Surrogate-model predictions

I4122 CdAs2 (100)/P63/mmc Sc2O2S (0001) interface | ML-estimated r2SCAN+rVV10 | W_sep: 0.5 J/m²